1. double-layer VRuTe4: ML-r²SCAN+rVV10 (remark: this method failed a lab check) work of separation 0.383 J/m²
2. film of platinum(001) on lanthanum gallate (010) (orthorhombic perovskite structure): ML-r²SCAN+rVV10 (remark: this method failed a lab check) work of separation 2.11 J/m²
3. Cu5Dy5O18RhSr2 [C2]: ML-r2SCAN meta-GGA (remark: 4f levels left out) predicted band gap 0.00 eV
4. BrCsF7H [P-1]: ML-r2SCAN meta-GGA electronic permittivity 2.16